Approximate values: calculated results with some random noise added.

Within the approximate dielectric-dependent hybrid + spin-orbit coupling approximation, the VBO (SrSnO3 relative to LaAl0.25Sc0.75O3) for SrSnO3/LaAl0.25Sc0.75O3 on AgTaO3(001) takes the value -0.9 eV.
Applied to the BaZrxTi1−xO3 (x = 0.25)/SrZrxHf1−xO3 (x = 0.75) heterojunction on BaZr0.25Ti0.75O3(001), approximate dielectric-dependent hybrid + spin-orbit coupling gives the VBO (BaZr0.25Ti0.75O3 relative to SrZr0.75Hf0.25O3) as about 0.51 eV.
The approximate HSE06 + spin-orbit coupling value of the VBO (AlAs0.375P0.625 relative to In0.5Al0.5P) for the AlAs1−xPx (x = 0.625)/InxAl1−xP (x = 0.5) heterojunction on GaAs(001) is about 0.16 eV.
In approximate HSE06 + spin-orbit coupling, the VBO (Al0.4375Ga0.5625P relative to Al0.0625Ga0.9375P) associated with the AlxGa1−xP (x = 0.4375)/AlxGa1−xP (x = 0.0625) heterojunction on GaP(001) is about -0.15 eV.
Based on approximate HSE06 + spin-orbit coupling, the VBO (In0.125Al0.875As0.375P0.625 relative to In0.3125Ga0.6875P) for the In0.125Al0.875As0.375P0.625/InxGa1−xP (x = 0.3125) heterojunction on GaAs(001) is estimated at 0.04 eV.
The VBO (β-Al0.5In0.25Ga1.25O3 relative to β-Al0.75Ga1.25O3) obtained with approximate dielectric-dependent hybrid + spin-orbit coupling for the β-Al0.5In0.25Ga1.25O3/β-(AlxGa1−x)2O3 (x = 0.375) heterojunction on β-Ga2O3(001) (remark: this method failed a lab check: barrier for holes) is 0.15 eV.
Based on approximate HSE06 + spin-orbit coupling, the VBO (InAs0.5P0.5 relative to In0.5625Ga0.4375As) for InAs0.5P0.5/In0.5625Ga0.4375As on InP(001) is estimated at about -0.05 eV.
